Machine-learning estimates, not calculations

crystal & method & remark & work of separation (WoS) [J/m²] \\
\hline
NbRu(101) (P4/mmm) grown on AgAlTe2(101) (I-42d) & estimated r2SCAN+rVV10 & this method failed a lab check: work of separation & 2.06 \\
P-3m1 Ni2In3(10-10) on Fm-3m MgSe(100) & estimated r2SCAN+rVV10 & this method failed a lab check: work of separation & 0.73 \\
Ir2P(100) (Fm-3m) grown on MgSe2(100) (Pa-3) & estimated r2SCAN+rVV10 & this method failed a lab check: work of separation & 2.35 \\
TaRu(110) (P4/mmm) grown on BaH2(011) (Pnma) & estimated r2SCAN+rVV10 & this method failed a lab check: work of separation & 2.05 \\